Estimates for ideal, clean interfaces

P6<sub>3</sub>/mmc ruthenium (0001)/F-43m SiGe (110) | ML-predicted r2SCAN+rVV10 (remark: this method failed a lab check: work of separation) | separation work 3.97 J m⁻²
Pm-3m YPt3(110) on Pnma Co2Si(001) | ML-predicted r2SCAN+rVV10 | separation work 4.06 J m⁻²